Machine-learning estimates, not calculations

We ran estimated hybrid DFT (HSE06) on Si on Ga's site next to interstitial Co in wurtzite GaN (P63mc) (remark: shallow levels aren't counted) and found that its transition level above valence band (+3/+2) is 0.78 eV.
When As migration by the vacancy mechanism in SiC (F-43m) (3C, on C's site, paired with a vacancy of C, charge -1) is calculated with surrogate hybrid DFT (HSE06), the migration barrier is 4.73 eV.
We ran surrogate hybrid DFT (HSE06) on C on Hf's site next to interstitial Cr in monoclinic HfO2 (P21/c) and found that its binding energy (positive if they attract) (C_Hf(-2) + Cr_i(0) → C_Hf–Cr_i(-2)) is 2.72 eV.
When a cadmium-for-aluminum substitution next to a lithium-for-aluminum substitution in sapphire (Al2O3) is calculated with ML-predicted hybrid DFT (HSE06) (remark: shallow levels aren't counted), the transition level above valence band (+2/+1) is 0.2 eV.